Learned estimates of DFT results for materials that may not exist (not simulated directly):

At the ML-r2SCAN+U and HSE06 level, NaCuVF7 (space group C2/c) shows a phonon contribution to the static permittivity of 3.96.

According to ML-r2SCAN meta-GGA, SrY4Ni5 (space group P4/mmm) has a CIELAB lightness of 72.8.

At the ML-r2SCAN + spin-orbit coupling level, SrHg(CO3)2 (space group R-3) shows a spin-splitting energy ΔE (VB) of 0.00 meV.

According to ML-r2SCAN meta-GGA, CaRuMnB2 (space group I-4m2) has a stiffness matrix element C33 of 106 GPa.

According to ML-r2SCAN with HSE06 band edges, Si (110) with a Ti2N overlayer, with Be segregated at the interface (remark: this method failed a lab check) has a Schottky barrier to the valence band of 0.63 eV.

According to ML-r2SCAN+U, InGaCr2N6 (space group R3) has a band gap pressure coefficient of 7 meV/GPa.

According to ML-HSE06 hybrid DFT, Zr2GeO6 (space group F-43m) has a n of 2.10.

At the ML-r2SCAN meta-GGA level, Cr3Fe4Ni2Rh6 (space group Amm2) shows a solar absorptance of an opaque sample of 34.7 %.